ordered MoTe0.5Se1.5 in Cmce, (100) slab | ML-DFT-r2SCAN | ionization energy 5.23 eV